Within ML-r²SCAN, CaCu2(I2O7)2 [P-1] is found to have an estimated least direct gap of 1.16 eV. Cs9Na3Zn4Cu8F36 [C2] was studied in ML-r²SCAN+U, where its estimated least direct gap equals 2.55 eV. AlCrWO6 [Imm2] was studied in ML-HSE, where its estimated least direct gap equals 2.96 eV. nickel iodate [Pbca] was studied in ML-r²SCAN+rVV10, where its estimated least direct gap equals 2.72 eV. Cs2Na4Be3H12 [P-1] was studied in ML-HSE, where its estimated least direct gap equals 5.22 eV. oxygen [P41] was studied in ML-r²SCAN+rVV10, where its estimated least direct gap equals 3.16 eV. Ag2TeCl4 [C2/c] was studied in ML-r²SCAN+U, where its estimated least direct gap equals 2.19 eV. Ba2EuCl7 [P21/c] was studied in ML-r²SCAN+rVV10, where its estimated least direct gap equals 0.28 eV. Within ML-HSE, NaZr2N3 [I4/mmm] is found to have an estimated least direct gap of 2.01 eV. Within ML-r²SCAN+U, Cs2Rb4Ni3O6 [Immm] is found to have an estimated least direct gap of 2.07 eV. Within ML-HSE, cesium tungstate [I4/mmm] is found to have an estimated least direct gap of 4.13 eV. manganese antimonate [C2/c] was studied in ML-r²SCAN+U, where its estimated least direct gap equals 0.92 eV. Within ML-HSE, gallium phosphate [I-4m2] is found to have an estimated least direct gap of 6.65 eV. Within ML-r²SCAN, Tl2Si3O7 [P-421m] is found to have an estimated least direct gap of 3.61 eV. Within ML-HSE, Na3V3Hg3Te2O16 [P21/m] is found to have an estimated least direct gap of 3.57 eV. Within ML-r²SCAN, K5YV2O8Te [Cc] is found to have an estimated least direct gap of 2.49 eV. NdAgTe2 [P21/c] was studied in ML-HSE (remark: 4f levels left out), where its estimated least direct gap equals 1.25 eV. Within ML-HSE, Pb2Si2O7 [C2] is found to have an estimated least direct gap of 2.98 eV. Within ML-r²SCAN, K2PF8 [Pnma] is found to have an estimated least direct gap of 2.10 eV. Na2Li3Sb5Te4Se6 [P1] was studied in ML-HSE, where its estimated least direct gap equals 1.19 eV. SeSF8 [P212121] was studied in ML-HSE, where its estimated least direct gap equals 6.21 eV. Within ML-r²SCAN, Rb4Ag2NbPS8 [P1] is found to have an estimated least direct gap of 2.29 eV. BaSnBi2S6 [P21/m] was studied in ML-r²SCAN, where its estimated least direct gap equals 1.14 eV. Within ML-r²SCAN+rVV10, InTe6Br3 [R-3c] is found to have an estimated least direct gap of 1.23 eV.